{"compound": "amorphous GaGeTe (atomic ratio Ga:Ge:Te = 10:25:65)", "method": "ML-r2SCAN+rVV10", "remark": "a learned potential made the glass", "Young's modulus of elasticity [GPa]": 23.5}